Estimates for ideal, clean interfaces

Formula & Functional & Remark & Work of separation [J/m²] \\
\hline
hexagonal Mg (0001) deposited on tetragonal Ca4P2O (001) & estimated r²SCAN+rVV10 & this method failed a lab check: work of separation & 0.71 \\
cubic Fe (100) deposited on cubic Th (110) & estimated r²SCAN+rVV10 & - & 3.54 \\
Pm-3m FeCo(110) on Pm-3m Pd3Sn(111) & estimated r²SCAN+rVV10 & - & 3.44 \\
tetragonal Rb2CaH4 (001) deposited on tetragonal HgCdTe2 (100) [zincblende (110)] & estimated r²SCAN+rVV10 & - & 0.32 \\
cubic Rh2P (100) deposited on tetragonal Ta2B (001) & estimated r²SCAN+rVV10 & - & 6.13 \\
rhombohedral Sb (01-15) deposited on tetragonal NbIr (110) & estimated r²SCAN+rVV10 & - & 2.54 \\
hexagonal MoP (10-10) deposited on trigonal ZrS2 (0001) & estimated r²SCAN+rVV10 & this method failed a lab check: work of separation & 0.44 \\
cubic ScPdSb (100) deposited on tetragonal SrS2 (001) & estimated r²SCAN+rVV10 & - & 2.52 \\